Machine-learning estimates, not calculations

With ML-estimated r2SCAN+rVV10, we obtain for rhombohedral Ni3C (01-12) grown on orthorhombic VB (010) a work per unit area to separate the interface into two free surfaces of 5.2 J/m2.
Calculations on the Ti-terminated Ti5Si3 (10−11) (Mn5Si3 type)–Al (111) interface with ML-estimated r2SCAN+rVV10 (remark: this method has passed no lab check, and failed one on pairs that react) yield a reversible work per unit area to separate the interface into two free surfaces of 3 J/m2.
Calculations on Pm-3m NdZn(111) on R-3m CdCl2(0001) with ML-estimated r2SCAN+rVV10 (remark: this method failed a lab check: work of separation) yield a work per unit area to separate the interface into two free surfaces of 1 J/m2.
With ML-estimated r2SCAN+rVV10, we obtain for F-43m SiC(110) on Pnnm RuSb2(110) a work per unit area to separate the interface into two free surfaces of 2.1 J/m2.
Calculations on cubic HfIr3 (110) grown on tetragonal Ta3B2 (110) with ML-estimated r2SCAN+rVV10 yield a work per unit area to separate the interface into two free surfaces of 5.8 J/m2.
With ML-estimated r2SCAN+rVV10, we obtain for cubic ZnAl2S4 (110) grown on tetragonal BaSrTi2O6 (100) [perovskite (110)] a work per unit area to separate the interface into two free surfaces of 0.7 J/m2.
Calculations on rhombohedral GaF3 (0001) grown on trigonal CaMg2Bi2 (0001) with ML-estimated r2SCAN+rVV10 yield a work per unit area to separate the interface into two free surfaces of 2 J/m2.
With ML-estimated r2SCAN+rVV10, we obtain for Pbcn W2C(010) on Pm-3m ErMg(111) a work per unit area to separate the interface into two free surfaces of 4.1 J/m2.
Calculations on hexagonal Ta5N6 (0001) grown on orthorhombic Fe3C (010) with ML-estimated r2SCAN+rVV10 yield a work per unit area to separate the interface into two free surfaces of 3.3 J/m2.
With ML-estimated r2SCAN+rVV10, we obtain for tetragonal Rb2CaH4 (001) grown on trigonal MgCl2 (0001) a work per unit area to separate the interface into two free surfaces of 0.1 J/m2.
With ML-estimated r2SCAN+rVV10, we obtain for orthorhombic ScSi (111) grown on cubic Pd16S7 (110) a work per unit area to separate the interface into two free surfaces of 3.3 J/m2.
With ML-estimated r2SCAN+rVV10, we obtain for cubic LaMg3 (100) grown on monoclinic ScTaO4 (110) (remark: this method failed a lab check: work of separation) a work per unit area to separate the interface into two free surfaces of 1.4 J/m2.
Calculations on tetragonal ThSiO4 (100) grown on hexagonal GaS (0001) with ML-estimated r2SCAN+rVV10 yield a work per unit area to separate the interface into two free surfaces of 0.4 J/m2.
Calculations on hexagonal Sr3GaN3 (0001) grown on trigonal SnSe2 (0001) with ML-estimated r2SCAN+rVV10 yield a work per unit area to separate the interface into two free surfaces of 0.6 J/m2.
With ML-estimated r2SCAN+rVV10, we obtain for the Si-terminated Mo5Si3 (110) (W5Si3 type)–CuAu (101) interface (remark: this method has passed no lab check, and failed one on pairs that react) a reversible work per unit area to separate the interface into two free surfaces of 2.6 J/m2.
With ML-estimated r2SCAN+rVV10, we obtain for rhombohedral Bi (01-12) grown on tetragonal CuInTe2 (110) (remark: this method failed a lab check: work of separation) a work per unit area to separate the interface into two free surfaces of 0.3 J/m2.
Calculations on cubic Co (111) grown on hexagonal Ti2AlC (0001) with ML-estimated r2SCAN+rVV10 yield a work per unit area to separate the interface into two free surfaces of 4.8 J/m2.
With ML-estimated r2SCAN+rVV10, we obtain for P6222 NbSi2(10-10) on P6422 TaSi2(10-10) a work per unit area to separate the interface into two free surfaces of 4.6 J/m2.
Calculations on tetragonal BaTiO3 (110) grown on cubic BaSnO3 (100) with ML-estimated r2SCAN+rVV10 yield a work per unit area to separate the interface into two free surfaces of 1.9 J/m2.
Calculations on Fm-3m Rh(111) on P21/c LaVO4(010) with ML-estimated r2SCAN+rVV10 (remark: this method failed a lab check: work of separation) yield a work per unit area to separate the interface into two free surfaces of 0.9 J/m2.
With ML-estimated r2SCAN+rVV10, we obtain for cubic LaMg (100) grown on cubic MgO (100) (remark: this method failed a lab check: work of separation) a work per unit area to separate the interface into two free surfaces of 0.4 J/m2.
With ML-estimated r2SCAN+rVV10, we obtain for P42/mnm MoO2(001) on Pm-3m ZrRh3(100) a work per unit area to separate the interface into two free surfaces of 2.8 J/m2.
Calculations on hexagonal Nb5N6 (0001) grown on cubic Ir (111) with ML-estimated r2SCAN+rVV10 yield a work per unit area to separate the interface into two free surfaces of 2.9 J/m2.
With ML-estimated r2SCAN+rVV10, we obtain for the RuO2 (110) (rutile type)–CoAl (110) interface (remark: this method has passed no lab check, and failed one on pairs that react) a reversible work per unit area to separate the interface into two free surfaces of 3.1 J/m2.
With ML-estimated r2SCAN+rVV10, we obtain for rhombohedral SrSn2As2 (0001) grown on W (100) (Pm-3n) a work per unit area to separate the interface into two free surfaces of 2.4 J/m2.
Calculations on orthorhombic ScGe2 (021) grown on orthorhombic Ir3Si4 (100) with ML-estimated r2SCAN+rVV10 yield a work per unit area to separate the interface into two free surfaces of 2.5 J/m2.
Calculations on P-31c Ti6O(0001) on I4/mcm Nb5Si3(110) with ML-estimated r2SCAN+rVV10 yield a work per unit area to separate the interface into two free surfaces of 4.9 J/m2.
With ML-estimated r2SCAN+rVV10, we obtain for hexagonal ZrNi3 (10-10) grown on trigonal Ni2In3 (01-11) a work per unit area to separate the interface into two free surfaces of 2.8 J/m2.
Calculations on Fm-3m Pd(110) on P42/nmc Zn3P2(100) with ML-estimated r2SCAN+rVV10 (remark: this method failed a lab check: work of separation) yield a work per unit area to separate the interface into two free surfaces of 3.1 J/m2.
With ML-estimated r2SCAN+rVV10, we obtain for cubic Fe (110) grown on hexagonal ThIr5 (0001) a work per unit area to separate the interface into two free surfaces of 5.1 J/m2.
With ML-estimated r2SCAN+rVV10, we obtain for hexagonal LaGa2 (10-11) grown on hexagonal Ti2AlC (0001) a work per unit area to separate the interface into two free surfaces of 3 J/m2.
Calculations on Fm-3m Pd(100) on Ibam Ti6Ge5(011) with ML-estimated r2SCAN+rVV10 yield a work per unit area to separate the interface into two free surfaces of 4.5 J/m2.